Surrogate-model predictions

ML-predicted r2SCAN+rVV10 run on Fm-3m Cu(100) on I4/mmm Na4OI2(001) (remark: this method failed a lab check: work of separation) finished: interfacial work of separation = 0.47 J/m2
ML-predicted r2SCAN+rVV10 run on hexagonal Co(0001) covered by orthorhombic TiGe2(111) finished: interfacial work of separation = 2.92 J/m2
ML-predicted r2SCAN+rVV10 run on monoclinic LaTaO4(100) covered by CsCl-type TbMg(110) (remark: this method failed a lab check: work of separation) finished: interfacial work of separation = 1.42 J/m2
ML-predicted r2SCAN+rVV10 run on P6/mmm YCo5(0001) on P63/mmc Ho(0001) finished: interfacial work of separation = 4.03 J/m2